Machine-learning estimates, not calculations

Q: What does ML-predicted r2SCAN give for diffusing Ta interstitials carrying total charge +1 in Ge (Fd-3m) (diamond-cubic)?
A: The activation energy for migration is 1.57 eV.

Q: What does ML-predicted HSE06 give for Si-site Li with an adjacent Si vacancy [+1] in SiC (P63mc) (4H)?
A: The activation energy for migration is 4.63 eV.

Q: What does ML-estimated r2SCAN give for Ge atom at an interstitial site with charge +2 in zinc-blende GaSb?
A: The migration barrier is 1.11 eV.

Task: estimate the ML-estimated r2SCAN result for interstitial Fe atoms, q = 0 in HfZrO4 (ordered ferroelectric).
Answer: hopping barrier for long-range diffusion 1.59 eV

Task: estimate the ML-predicted r2SCAN result for the +3 state of the interstitial As atom in BeO (wurtzite).
Answer: activation energy for migration 2.21 eV

Q: What does ML-estimated r2SCAN give for interstitial Ru [+4] in CdTe (F-43m) (zinc-blende)?
A: The migration barrier is 1.19 eV.

Q: What does ML-r2SCAN give for Ag migration by the vacancy mechanism in Si (Fd-3m) (diamond-cubic, on Si's site, paired with a vacancy of Si, charge +1)?
A: The long-range migration barrier is 1.31 eV.

Task: estimate the ML-r2SCAN result for interstitial As atoms, q = 0 in HfO2 (Pca21) (polar orthorhombic).
Answer: migration enthalpy 1.13 eV

Q: What does ML-predicted HSE06 give for the Br_O–V_O complex [+3] in rutile TiO2?
A: The rate-limiting migration barrier is 1.89 eV.

Task: estimate the ML-estimated r2SCAN result for interstitial Co carrying total charge 0 in Al2O3 (R-3c) (corundum).
Answer: diffusion barrier 1.76 eV

Task: estimate the ML-predicted r2SCAN result for Ti on interstitial sites [+3] in bixbyite Y2O3.
Answer: migration barrier 1.93 eV

Task: estimate the surrogate r2SCAN result for the Fe interstitial in charge state +2 in ZrO2 (monoclinic).
Answer: migration enthalpy 3.24 eV

Task: estimate the ML-predicted HSE06 result for mobile interstitial Fe in charge state +4 in In2O3 (Ia-3) (bixbyite).
Answer: energy barrier for diffusion (excluding formation) 1.09 eV

Task: estimate the ML-r2SCAN result for substitutional As on the Ti sublattice diffusing with a Ti vacancy in rock-salt TiC.
Answer: migration barrier 4.92 eV

Task: estimate the ML-estimated r2SCAN result for the interstitial H atom in the -1 charge state in InGaZnO4 (ordered crystalline).
Answer: kinetic barrier to long-range diffusion 0.78 eV

Q: What does ML-estimated r2SCAN give for vacancy-assisted N on F sites (with V_F) [-1] in orthorhombic YF3?
A: The migration energy is 0.87 eV.

Q: What does estimated r2SCAN give for interstitial Mo [+2] in SrTiO3 (I4/mcm) (tetragonal)?
A: The migration barrier is 1.73 eV.

Task: estimate the surrogate r2SCAN result for the -2 state of Hf_Al with a neighbouring V_Al in AlN (wurtzite).
Answer: long-range migration barrier 2.75 eV

Task: estimate the ML-estimated r2SCAN result for Cr in interstitial configuration carrying total charge +3 in BN (zinc-blende).
Answer: migration barrier 2.48 eV

Q: What does estimated r2SCAN give for Al_Si bound to a nearest-neighbour Si vacancy in CoSi2 (Fm-3m) (fluorite-type)?
A: The kinetic barrier to long-range diffusion is 2.02 eV.

Task: estimate the surrogate HSE06 result for interstitially diffusing N carrying total charge +3 in ZnO (P63mc) (wurtzite).
Answer: migration energy 1.46 eV

Q: What does ML-r2SCAN give for Fe_Mg bound to a nearest-neighbour Mg vacancy carrying total charge -1 in rock-salt MgO?
A: The hopping barrier for long-range diffusion is 2 eV.

Q: What does estimated r2SCAN give for diffusing Mo interstitials carrying total charge +3 in GaP (F-43m) (zinc-blende)?
A: The migration barrier is 1.73 eV.

Q: What does surrogate r2SCAN give for the 0 state of interstitially diffusing Cu in zinc-blende ZnTe?
A: The migration barrier is 0.29 eV.

Task: estimate the surrogate r2SCAN meta-GGA result for vanadium migration by the interstitial mechanism in HfSiO4 (I41/amd) (zircon-type, charge 0).
Answer: migration barrier 0.79 eV

Q: What does surrogate r2SCAN give for Ag on interstitial sites with charge 0 in LiTaO3 (rhombohedral)?
A: The hopping barrier for long-range diffusion is 1.23 eV.

Task: estimate the surrogate HSE06 result for interstitial Ti atoms in charge state +1 in ZnSe (F-43m) (zinc-blende).
Answer: migration energy 1.34 eV

Task: estimate the surrogate r2SCAN result for migration of interstitial manganese in GeO2 (P3121) (α-quartz, charge +1).
Answer: energy barrier for diffusion (excluding formation) 0.38 eV

Task: estimate the ML-estimated r2SCAN result for mobile interstitial Sn carrying total charge 0 in Ga2O3 (β-phase).
Answer: migration barrier 0.64 eV

Task: estimate the ML-estimated r2SCAN result for the interstitial Zr atom in the +1 charge state in BAs (F-43m) (zinc-blende).
Answer: hopping barrier for long-range diffusion 2.84 eV

Task: estimate the ML-predicted r2SCAN result for mobile interstitial Al in charge state +3 in zinc-blende InP.
Answer: migration barrier 1.43 eV

Q: What does ML-predicted r2SCAN give for Ge in interstitial configuration in charge state +2 in SnO (tetragonal)?
A: The diffusion barrier is 0.98 eV.